Approximate values from a learned model for real and hypothetical materials (not simulated directly).

We ran ML-r²SCAN with HSE06 band edges on B on O's site in Ca3ZrSnO7 (space group P4/mmm) (in the growth that favours it most) (remark: further charges may be stable) and found that its ΔHf (EF = E_VBM + Eg/2) is 3.80 eV.
We ran ML-r²SCAN+rVV10 on the (100) Ba₅Te₂P₆ surface (space group Pbam, No. 55) and found that its surface energy γ is 0.58 J/m2.